Estimates for ideal, clean interfaces

Crystal, Theory, Remark, Work of separation W_sep [J m-2]
Mo2N (101) with a LiPd (0001) overlayer, ML-estimated r2SCAN+rVV10, -, 3.81
Cmcm Hf3AlN(010) on P-4m2 CdZnTe2(100) [zincblende (110)], ML-estimated r2SCAN+rVV10, this method failed a lab check: work of separation, 2.13
V3Si (100) with a TiSb2 (110) overlayer, ML-estimated r2SCAN+rVV10, -, 2.66
CuCl (100) with a CaO (100) overlayer, ML-estimated r2SCAN+rVV10, -, 0.64
CuAu3 (111) with a Cu3Al (001) overlayer, ML-estimated r2SCAN+rVV10, -, 2.78
Cs (111) with a Ti2AlN (0001) overlayer, ML-estimated r2SCAN+rVV10, -, 0.88
AlSb (110) with a MgB4 (101) overlayer, ML-estimated r2SCAN+rVV10, -, 1.47
LiBr (110) with a perovskite CaSnO3 (001) overlayer, ML-estimated r2SCAN+rVV10, -, 1.13
Rh(001) on Ta-ended TaB2(0001) (aluminium diboride structure), ML-estimated r2SCAN+rVV10, "this method has passed no lab check, and failed one on pairs that react", 6.74
Pm-3m CoAl(110) on Fd-3m Mg2GeO4(110), ML-estimated r2SCAN+rVV10, this method failed a lab check: work of separation, 2.04
Fm-3m Pb(110) on P63mc AlN(10-10), ML-estimated r2SCAN+rVV10, this method failed a lab check: work of separation, 1.06
Os (10-10) with a TiIr3 (100) overlayer, ML-estimated r2SCAN+rVV10, -, 5.86
P63/mmc Ti(10-11) on Pm-3n Mo3Ge(111), ML-estimated r2SCAN+rVV10, -, 4.9
KHoS2 (10-14) with a Pt (111) overlayer, ML-estimated r2SCAN+rVV10, this method failed a lab check: work of separation, 1.48
film of Li (110) on lithiophosphate-structured Li3PO4 (110), ML-estimated r2SCAN+rVV10, this method failed a lab check: a work of adhesion's change between two substrates, 0.72
Pm (0001) with a CoSi2 (111) overlayer, ML-estimated r2SCAN+rVV10, -, 4